amorphous Ba0.8La0.2O1.1 on monolayer MoS2 was studied in ML-r2SCAN with hybrid band edges (remark: a learned potential made the glass; this method failed a lab check), where its conduction-band offset ΔE_c (Ba₀.₈La₀.₂O₁.₁ minus MoS₂) equals 2.88 eV.
the Dy₀.₈Al₀.₂O₁.₅/1L-MoS₂ insulator-semiconductor interface was studied in ML-r2SCAN with hybrid band edges (remark: a learned potential made the glass; this method failed a lab check; 4f levels left out), where its conduction-band offset ΔE_c (Dy₀.₈Al₀.₂O₁.₅ minus MoS₂) equals 3.36 eV.
the Sc₀.₆Sn₀.₄O₁.₇/1L-MoSe₂ insulator-semiconductor interface was studied in ML-r2SCAN with hybrid band edges (remark: a learned potential made the glass; this method failed a lab check), where its conduction-band offset ΔE_c (Sc₀.₆Sn₀.₄O₁.₇ minus MoSe₂) equals 0.51 eV.
Within ML-r2SCAN with hybrid band edges, the Al₀.₅Ga₀.₅O₀.₉₁N₀.₃₉/Ge insulator-semiconductor interface (remark: a learned potential made the glass; this method failed a lab check) is found to have a conduction-band offset ΔE_c (Al₀.₅Ga₀.₅O₀.₉₁N₀.₃₉ minus Ge) of 1.15 eV.
the Zr₀.₉Y₀.₁O₁.₆₇N₀.₁₉/GaN insulator-semiconductor interface was studied in ML-r2SCAN with hybrid band edges (remark: a learned potential made the glass; this method failed a lab check), where its conduction-band offset ΔE_c (Zr₀.₉Y₀.₁O₁.₆₇N₀.₁₉ minus GaN) equals 1.09 eV.
Within ML-r2SCAN with hybrid band edges, the Ho₀.₇Ga₀.₃O₁.₅/Si₃Ge insulator-semiconductor interface (remark: a learned potential made the glass; this method failed a lab check; 4f levels left out) is found to have a conduction-band offset ΔE_c (Ho₀.₇Ga₀.₃O₁.₅ minus Si₃Ge) of 1.45 eV.
Within ML-r2SCAN with hybrid band edges, the Y₀.₇Mg₀.₃O₁.₃₅/InAs insulator-semiconductor interface (remark: a learned potential made the glass; this method failed a lab check) is found to have a conduction-band offset ΔE_c (Y₀.₇Mg₀.₃O₁.₃₅ minus InAs) of 3.14 eV.
amorphous Hf0.7Er0.3Te1.85 on GaN was studied in ML-r2SCAN with hybrid band edges (remark: a learned potential made the glass; this method failed a lab check; 4f levels left out), where its conduction-band offset ΔE_c (Hf₀.₇Er₀.₃Te₁.₈₅ minus GaN) equals 0.98 eV.
the Al₀.₅Zn₀.₅O₀.₇₆N₀.₃₃/4H-SiC insulator-semiconductor interface was studied in ML-r2SCAN with hybrid band edges (remark: a learned potential made the glass; this method failed a lab check), where its conduction-band offset ΔE_c (Al₀.₅Zn₀.₅O₀.₇₆N₀.₃₃ minus 4H-SiC) equals -0.66 eV.
the Hf₀.₇La₀.₃O₁.₅₉N₀.₁₈/InGaAs₂ insulator-semiconductor interface was studied in ML-r2SCAN with hybrid band edges (remark: a learned potential made the glass; this method failed a lab check), where its conduction-band offset ΔE_c (Hf₀.₇La₀.₃O₁.₅₉N₀.₁₈ minus InGaAs₂) equals 2.67 eV.
the Al₀.₉Hf₀.₁O₁.₆/GaN insulator-semiconductor interface was studied in ML-r2SCAN with hybrid band edges (remark: a learned potential made the glass; this method failed a lab check), where its conduction-band offset ΔE_c (Al₀.₉Hf₀.₁O₁.₆ minus GaN) equals 2.56 eV.
Within ML-r2SCAN with hybrid band edges, the Si₀.₅Zr₀.₅O₁.₇₁N₀.₁₉/Si insulator-semiconductor interface (remark: a learned potential made the glass; this method failed a lab check) is found to have a conduction-band offset ΔE_c (Si₀.₅Zr₀.₅O₁.₇₁N₀.₁₉ minus Si) of 1.53 eV.
the GaNdO₃/1L-MoS₂ insulator-semiconductor interface was studied in ML-r2SCAN with hybrid band edges (remark: a learned potential made the glass; this method failed a lab check; 4f levels left out), where its conduction-band offset ΔE_c (GaNdO₃ minus MoS₂) equals 2.53 eV.
Within ML-r2SCAN with hybrid band edges, the Al₀.₉Hf₀.₁O₁.₅₅/4H-SiC insulator-semiconductor interface (remark: a learned potential made the glass; this method failed a lab check) is found to have a conduction-band offset ΔE_c (Al₀.₉Hf₀.₁O₁.₅₅ minus 4H-SiC) of 1.06 eV.
Within ML-r2SCAN with hybrid band edges, the Lu₂O₃/InAlAs₂ insulator-semiconductor interface (remark: a learned potential made the glass; this method failed a lab check) is found to have a conduction-band offset ΔE_c (Lu₂O₃ minus InAlAs₂) of 1.60 eV.
Within ML-r2SCAN with hybrid band edges, amorphous Zr2Dy2O7 on GaN (remark: a learned potential made the glass; this method failed a lab check; 4f levels left out) is found to have a conduction-band offset ΔE_c (Zr₂Dy₂O₇ minus GaN) of 1.46 eV.